Calculated results with some random noise added

The V_O-H_i pair in monoclinic HfO2 was studied in approximate HSE06, where its binding energy (positive if they attract) (v_O(-1) + H_i(-1) → v_O–H_i(-2)) equals 0.26 eV.